Nb2Mo2MnBeAlSi (No. 69)
functional: ML-r2SCAN meta-GGA
compression modulus: 182 GPa

KCu3O(WO4)2Cl (No. 62)
functional: ML-r2SCAN meta-GGA
E_f: -1.69 eV/atom

Ba6TiSnO10 (No. 157)
functional: ML-r2SCAN+rVV10
elastic shear modulus: 31.4 GPa

La2YTaO7 (No. 63)
functional: ML-HSE06 hybrid DFT
high-frequency relative permittivity: 4.12

La4Ti3O12 (No. 2), neutral O-site vacancy, O-rich
functional: ML-r2SCAN meta-GGA
energy of formation: 5.56 eV

palladium(111)/barium tungstate (101) interface
functional: ML-r2SCAN+rVV10
remark: this method failed a lab check
ideal work of separation (W_sep): 0.66 J/m²

La3Al7ZnGa15Pt14 (P2)
functional: ML-r2SCAN meta-GGA
compression modulus: 138 GPa

Ga4TiO8 (No. 12)
functional: ML-r2SCAN meta-GGA
high-frequency relative permittivity: 4.15

Si0.75Ge0.125Sn0.125–silicon heterointerface, strained to Si0.21875Ge0.78125 (001)
functional: ML-HSE06 + SOC
remark: this method failed a lab check
band offset CBM(Si) − CBM(Si0.75Ge0.125Sn0.125): -0.39 eV

K2GeCl6 (No. 225)
functional: ML-r2SCAN meta-GGA
remark: without LO-TO splitting
maximum zone-center phonon frequency (no LO-TO splitting): 335 cm-1

ScSeCl (No. 62)
functional: ML-r2SCAN+rVV10
valence-band hole effective mass: 0.67 m_e

magnesium(0001)/corundum-type indium oxide (0001) interface
functional: ML-r2SCAN+rVV10
remark: this method failed a lab check
ideal work of separation (W_sep): 2.16 J/m²